These calculated values have been blurred a little, so none is exact

Q: What does approximate HSE06 give for La on the Hf site next to Nb at a Hf site in monoclinic HfO2?
A: The Fermi-level-dependent binding energy at the conduction band's bottom is 0.18 eV.

Task: estimate the approximate HSE06 result for Zn on the Ga sublattice in the first coordination shell of Ca occupying one Ga site in β-Ga2O3 (C2/m).
Answer: binding energy (positive if they attract) (Fermi level at mid-gap) -0.4 eV

Q: What does approximate HSE06 give for Al on Si's site next to a vacancy of C in 4H-SiC?
A: The Fermi-level-dependent binding energy at mid-gap is 1.62 eV.

Q: What does approximate HSE06 give for C on Si's site next to Zn on Si's site in diamond cubic Si (Fd-3m)?
A: The binding energy of the -2 complex is 0.62 eV.

Task: estimate the approximate HSE06 result for Be on the Ga site paired with the Ga vacancy in zinc-blende GaAs (remark: Be_Ga–v_Ga can rearrange into a lower defect; v_Ga can rearrange into a lower defect).
Answer: charge-conserving binding energy for Be_Ga(-1) + v_Ga(0) → Be_Ga–v_Ga(-1) -0.45 eV

Task: estimate the approximate HSE06 result for Ca replacing an Al atom beside Ca replacing an Al atom in α-Al2O3 (R-3c).
Answer: energy gain upon Ca_Al(-1) + Ca_Al(0) → Ca_Al–Ca_Al(-1) 0.5 eV

Task: estimate the approximate HSE06 result for a complex of one Al atom in place of a host Ga atom and an extra F atom between lattice sites at nearest-neighbour separation in InGaZnO4 (P2/m) (an ordered alloy) (remark: Al_Ga–F_i can rearrange into a lower defect; F_i can rearrange into a lower defect).
Answer: binding energy associated with Al_Ga(0) + F_i(-1) → Al_Ga–F_i(-1) -0.12 eV

Q: What does approximate HSE06 give for the C-on-N substitution immediately neighbouring one Al atom in place of a host Ga atom in wurtzite GaN (remark: the host may rearrange around C_N(+3))?
A: The binding energy (positive if they attract) (Al_Ga(0) + C_N(+3) → Al_Ga–C_N(+3)) is 0.32 eV.

Task: estimate the approximate HSE06 result for F on O's site next to F on O's site in monoclinic ZrO2.
Answer: equilibrium binding energy at the host's own trapped hole's level -0.41 eV

Q: What does approximate HSE06 give for Li on Al's site next to Ti on Al's site in wurtzite AlN?
A: The pair binding energy for a Fermi level at the valence band's top is 0.06 eV.

Task: estimate the approximate HSE06 result for In at a site normally held by Zn directly beside the Zn monovacancy in zinc-blende ZnSe (F-43m).
Answer: binding energy (positive if they attract) (In_Zn(+1) + v_Zn(-1) → In_Zn–v_Zn(0)) 0.41 eV

Q: What does approximate HSE06 give for an interstitial Na atom next to Zr substituting for Si in α-quartz SiO2?
A: The binding energy of the complex formed via Zr_Si(0) + Na_i(+1) → Zr_Si–Na_i(+1) is 0.17 eV.

Q: What does approximate HSE06 give for an Al_Si substitution paired with a missing O atom in HfSiO4 (I41/amd)?
A: The binding energy at E_F = the valence band's top is 1.2 eV.

Q: What does approximate HSE06 give for H at an interstitial site next to the H interstitial in rutile GeO2 (P42/mnm)?
A: The complex binding energy with E_F at mid-gap is -0.04 eV.

Task: estimate the approximate HSE06 result for the Mg_Al-H_i pair in rhombohedral LaAlO3 (R-3c).
Answer: pair binding energy (Mg_Al(0) + H_i(+1) → Mg_Al–H_i(+1)) 0.13 eV

Q: What does approximate HSE06 give for the nearest-neighbour pair of N at a site normally held by O and Al at a site normally held by Ti in anatase TiO2?
A: The energy gain upon Al_Ti(-1) + N_O(-1) → Al_Ti–N_O(-2) is -0.41 eV.

Task: estimate the approximate HSE06 result for the nearest-neighbour configuration of the P-on-Si substitution and the Ge_Si substitutional defect in β-Si3N4.
Answer: E_B (neutral) -0.4 eV

Task: estimate the approximate HSE06 result for interstitial hydrogen beside a Si_Ge substitution in germanium.
Answer: equilibrium binding energy at the conduction band's bottom 0.3 eV

Task: estimate the approximate HSE06 result for the nearest-neighbour configuration of one C atom in place of a host N atom and C on the N sublattice in h-BN (P63/mmc).
Answer: stabilization energy of the pair in C_N(0) + C_N(+1) → C_N–C_N(+1) 0.21 eV

Q: What does approximate HSE06 give for Al on Hf's site next to C on O's site in HfZrO4 (Pc) (an ordered alloy) (remark: the host may rearrange around Al_Hf–C_O(+5); Al_Hf–C_O(+5) may not be converged; the host may rearrange around C_O(+6); C_O(+6) may not be converged)?
A: The binding energy associated with Al_Hf(-1) + C_O(+6) → Al_Hf–C_O(+5) is 3.21 eV.

Q: What does approximate HSE06 give for the As_C substitutional defect in the first coordination shell of Be on the C sublattice in diamond?
A: The binding energy of the neutral pair is 6.32 eV.

Task: estimate the approximate HSE06 result for Be on In's site next to Mg on In's site in cubic InP (F-43m).
Answer: binding energy, neutral complex from neutral partners 0.02 eV